Machine-learning estimates for real and hypothetical materials (not simulated directly)

When a substitutional C impurity at the O site (C_{O}) in Ba2OTe (#129) is calculated with ML-r2SCAN+rVV10 with HSE06 band edges (remark: further charges may be stable), the transition level above valence band (+1/0) is 1.55 eV.

When a substitutional Li impurity at the Ca site (Li_{Ca}) in tricalcium tellurate (Ca3TeO6) (#14) is calculated with ML-DFT-HSE06 (remark: further charges may be stable), the transition level above valence band (+1/0) is 0.52 eV.

When a substitutional Te impurity at the As site (Te_{As}) in indium(III) arsenide (InAs) (#186) is calculated with ML-DFT-HSE06 (remark: further charges may be stable), the transition level above valence band (+1/0) is 0.48 eV.

We ran ML-DFT-HSE06 on a missing Se atom (v_{Se}) in mercury beryllium selenide HgBeSe2 (#122) (remark: further charges may be stable) and found that its transition level above valence band (+1/0) is 0.95 eV.

When a substitutional F impurity at the S site (F_{S}) in RbSbS2 (#122) is calculated with ML-r2SCAN with HSE06 band edges (remark: further charges may be stable), the transition level above valence band (+1/0) is 1.36 eV.

We ran ML-DFT-HSE06 on a substitutional I impurity at the Se site (I_{Se}) in thallium platinum selenide TlPt2Se3 (#164) (remark: further charges may be stable) and found that its transition level above valence band (+1/0) is 0.73 eV.

When a Li antisite on the Cr site (Li_{Cr}) in lithium cobalt chromium sulfide Li2CoCrS4 (#12) is calculated with ML-r2SCAN with HSE06 band edges (remark: further charges may be stable), the transition level above valence band (+1/0) is 0.40 eV.

We ran ML-r2SCAN+rVV10 with HSE06 band edges on a substitutional Cr impurity at the Ca site (Cr_{Ca}) in calcium monotelluride (CaTe) (#225) (remark: further charges may be stable) and found that its transition level above valence band (+1/0) is 0.40 eV.

When Er on Hg's site in HgZnS2 (P-4m2) is calculated with ML-DFT-HSE06 (remark: further charges may be stable; 4f levels left out), the transition level above valence band (+1/0) is 1.53 eV.

We ran ML-r2SCAN with HSE06 band edges on a F antisite on the Eu site (F_{Eu}) in rubidium europium fluoride RbEu2F7 (#65) (remark: further charges may be stable) and found that its transition level above valence band (+1/0) is 1.36 eV.

We ran ML-DFT-HSE06 on a substitutional Mg impurity at the Li site (Mg_{Li}) in lithium uranium oxide Li4UO5 (#87) (remark: further charges may be stable) and found that its transition level above valence band (+1/0) is 2.94 eV.

When Fe on Cu's site in CuInSeS (Cc) is calculated with ML-r2SCAN with HSE06 band edges (remark: further charges may be stable), the transition level above valence band (+1/0) is 0.94 eV.